Approximate values: calculated results with some random noise added.

For PbBi2Te4/WSi2N4 bilayer, the approximate r²SCAN+rVV10 with HSE06 band edges ΔEc (top layer relative to the bottom layer) is -2.5 eV.
Q: What is the approximate r²SCAN+rVV10 with HSE06 band edges ΔEc (top layer relative to the bottom layer) for BiOCl/GaS bilayer? A: about -1.32 eV.
Here the ΔEc (top layer relative to the bottom layer) for In2Se3-down/In2Se3-up bilayer (remark: unreliable, as it has next to no gap) is given by approximate r²SCAN+rVV10 with HSE06 band edges as about 1.45 eV.
For the ΔEc (top layer relative to the bottom layer) of MoTeSe on MoSe2, approximate r²SCAN+rVV10 with HSE06 band edges yields about 0.4 eV.
For MoxW1−xTe2 (x = 0.25)/PtSe2 bilayer, the approximate r²SCAN+rVV10 with HSE06 band edges ΔEc (top layer relative to the bottom layer) is about 0.49 eV.
Approximate r²SCAN+rVV10 with HSE06 band edges puts the ΔEc (top layer relative to the bottom layer) for WTeS/arsenene bilayer at -0.6 eV.
For PtSeTe/HfNI bilayer, approximate r²SCAN+rVV10 with HSE06 band edges gives the ΔEc (top layer relative to the bottom layer) as about 0.30 eV.
Method: approximate r²SCAN+rVV10 with HSE06 band edges; property: ΔEc (top layer relative to the bottom layer); structure: PtSe2/TiNBr bilayer; value: about 1.66 eV.
Modelling Bi2Se3 on WS2 with approximate r²SCAN+rVV10 with HSE06 band edges, one finds that the ΔEc (top layer relative to the bottom layer) is -2.26 eV.
Modelling Ca(OH)2/WTeSe bilayer with approximate r²SCAN+rVV10 with HSE06 band edges, one finds that the ΔEc (top layer relative to the bottom layer) is 2.60 eV.
The approximate r²SCAN+rVV10 with HSE06 band edges value of the ΔEc (top layer relative to the bottom layer) for Bi2Te3/ZrNI bilayer is -0.59 eV.
Approximate r²SCAN+rVV10 with HSE06 band edges | Mo0.75W0.25Te2 on WSe2 | ΔEc (top layer relative to the bottom layer) | -0.29 eV
In approximate r²SCAN+rVV10 with HSE06 band edges, the ΔEc (top layer relative to the bottom layer) associated with BiTeBr/PbI2 bilayer is -1.2 eV.
The ΔEc (top layer relative to the bottom layer) for MoS2/ZrS2 bilayer, according to approximate r²SCAN+rVV10 with HSE06 band edges, is about 0.64 eV.
The entry for MoSSe on ZrS2 records the approximate r²SCAN+rVV10 with HSE06 band edges ΔEc (top layer relative to the bottom layer) as about 2.03 eV.
System: PtTe2/MoTe2 bilayer; functional: approximate r²SCAN+rVV10 with HSE06 band edges; ΔEc (top layer relative to the bottom layer): -0.16 eV.
Using approximate r²SCAN+rVV10 with HSE06 band edges, we find that the ΔEc (top layer relative to the bottom layer) for CaI2/SnS2 bilayer is about 2.53 eV.
Within the approximate r²SCAN+rVV10 with HSE06 band edges approximation, the ΔEc (top layer relative to the bottom layer) for TeO2/GaS bilayer takes the value 0.95 eV.
